Estimated by a model fitted to DFT

| Crystal | Symmetry | Case | Functional | Remark | Result |
|---|---|---|---|---|---|
| monoclinic HfO2 | - | Co interstitial beside C at an O site | ML-HSE06 | shallow levels aren't counted | charge transition level (+1/0) below the conduction band minimum 2.84 eV |
| litharge-type SnO | - | Na on the Sn site beside an In atom occupying a Sn site | ML-predicted HSE06 | shallow levels aren't counted | thermodynamic charge transition level (0/-1) from the valence band 0.11 eV |
| monoclinic ZrO2 | P21/c | first-neighbour pair formed by Si substituting for O and one La atom in place of a host Zr atom | ML-estimated HSE06 | shallow levels aren't counted | (-1/-2) level measured from the valence band maximum 3.69 eV |
| MgO | Fm-3m | P on O's site next to Sc on Mg's site | ML-HSE06 | - | equilibrium binding energy at mid-gap 0.86 eV |
| zinc-blende AlAs | F-43m | substitutional Ca on the Al site immediately neighbouring an extra C atom between lattice sites | surrogate HSE06 | - | association energy for Ca_Al(-1) + C_i(-1) → Ca_Al–C_i(-2) 0.03 eV |
| fluorite CaF2 | - | Ga on Ca's site next to Na on Ca's site | ML-estimated HSE06 | - | association energy for Ga_Ca(+1) + Na_Ca(-1) → Ga_Ca–Na_Ca(0) 0.58 eV |
| rutile GeO2 | - | complex of C in place of one O atom and a Mg_Ge substitution | ML-estimated HSE06 | - | complex binding energy with E_F at mid-gap 2.94 eV |
| 4H-SiC | - | one B atom in place of a host Si atom and Be on the C sublattice on neighbouring sites | ML-HSE06 | shallow levels aren't counted | transition level above valence band (+1/0) 0.58 eV |